ML-r2SCAN meta-GGA gives Y3Cr2Ca6 (Pmmn) a shear modulus of 14.6 GPa.

ML-HSE06 hybrid DFT gives Mn8TcAg4P7O32 (P-1) an estimated band gap of 1.97 eV.

ML-HSE06 hybrid DFT predicts that the BaYScZn2O6 (10-11) surface (R-3c) (from the bulk band edges) has an ionization potential of 5.31 eV.

ML-r2SCAN meta-GGA gives RuPd8 (I4/mmm) a bulk modulus of 190 GPa.

ML-r2SCAN meta-GGA gives La6Y9Sc7Ir4 (Ibam) an estimated band gap of 0.00 eV.

ML-r²SCAN+rVV10 gives bilayer BaSbSe2F (remark: this method failed a lab check) a work of separation of 0.332 J/m².

ML-r²SCAN+rVV10 with HSE06 band edges gives BiOCl monolayer contacted by Al(100) (remark: this method failed a lab check) an electron barrier of -0.20 eV.

ML-DD-RSH-CAM predicts that the point defect H_i in PbTi2O6 (C2/m) (remark: further charges may be stable) has a transition level above valence band (+1/0) of 2.76 eV.

ML-r²SCAN+rVV10 with HSE06 band edges gives the Fm-3m Th(100)/I-42d CuAlTe2(110) interface (remark: this method failed a lab check) an electron barrier of 1.03 eV.

ML-r²SCAN+rVV10 predicts that I4_1/amd NbBO4(110) covered by Pnma GdGaO3(100) (remark: this method failed a lab check) has a work of separation of 2.04 J/m².

ML-r2SCAN meta-GGA gives Ge/Zn site exchange in Sr2AuZn4Ge3 (P-4m2) (charge: 0) an energy to exchange two nearby atoms of 0.02 eV.

ML-r²SCAN+rVV10 gives non-crystalline Si0.64C0.19H0.1N0.07 (2.264 g/cm3) (remark: a learned potential made the glass) a Young's modulus of 124 GPa.

ML-r2SCAN meta-GGA predicts that Sc2Zn5Sn (Cmcm) has a bulk modulus of 88 GPa.

ML-r2SCAN meta-GGA gives non-crystalline Ta2O5-SiO2-BaO (34.2 mol% Ta2O5 and 6.7 mol% BaO, balance SiO2) (remark: a learned potential made the glass) a static dielectric constant of 9.9.

an ML model of the study of a defect (r²SCAN, against HSE06's band edges, with one trapped carrier's self-interaction removed) predicts that the point defect H_i in Ba3Sr9Bi4I4Br8 (C2/m) (remark: further charges may be stable) has a defect's formation energy in mid-gap, under the growth that favours it of 1.01 eV.

ML-r2SCAN meta-GGA gives Mn2TiSnO6 (R3) a bulk modulus of 180 GPa.

ML-r²SCAN+rVV10 predicts that the ordered VSe0.9375S0.0625 (113) surface (Fmm2) has an ionization potential of 4.66 eV.

ML-r2SCAN meta-GGA gives Sc6GaSn10Pt11 (Cmcm) a plasma frequency of 2.98 eV.

ML-HSE06 + SOC predicts that the junction between InGaP (In fraction 0.5625) and AlAsSb (Sb fraction 0.125) on GaAs(001) (remark: this method failed a lab check) has a hole barrier from the first layer into the second of -0.20 eV.

ML-r²SCAN+rVV10 with HSE06 band edges gives Sr(111) in contact with ZnF2(100) (rutile structure) an electron barrier of 0.39 eV.

ML-r2SCAN meta-GGA gives crystalline Y on amorphous Al2O3 with 4.5 O/nm² between them (remark: a learned potential made the glass; this method failed a lab check) an effective work function of 3.21 eV.

ML-r2SCAN meta-GGA gives the Co4ZnGa3 (110) surface (Fmmm) a work function of 4.68 eV.

ML-r²SCAN+rVV10 gives Sr2InAlSe5 (Cmc21) a bulk modulus of 43.5 GPa.

ML-r2SCAN meta-GGA predicts that YV6Co4Ge2 (P6/mmm) has a plasma frequency of 2.28 eV.